Rough figures, taken from calculations and perturbed at random

Calculations on Sc on Hf's site next to interstitial H in monoclinic HfO2 in P21/c with approximate HSE yield a pair binding energy for (Sc_Hf–Hᵢ)• formed from Sc_Hf× + Hᵢ• (positive = bound) of 0.12 eV.